# Approximate values from a learned model for possibly hypothetical materials (not simulated directly)

[ML-HSE06 hybrid DFT] Hg2CuMg9O12 (P312, no. 149), O-on-Hg antisite defect (O_Hg) (remark: further charges may be stable): (0/−) defect level above the top of the valence band = 1.32 eV
[ML-r2SCAN+rVV10 with HSE06 band edges] Mg2BaP2 (P-3m1, no. 164), substitutional Zn on the Mg site (Zn_Mg) (remark: further charges may be stable): (0/−) defect level above the top of the valence band = 2.08 eV
[ML-r2SCAN with HSE06 band edges] CuGeAsS (R3m, no. 160), substitutional Sn on the As site (Sn_As) (remark: further charges may be stable): (0/−) defect level above the top of the valence band = 0.07 eV
[ML-DD-RSH-CAM] ZnCd2Te3 (Cc, no. 9), substitutional Mo on the Zn site (Mo_Zn) (remark: further charges may be stable): (0/−) defect level above the top of the valence band = 2.15 eV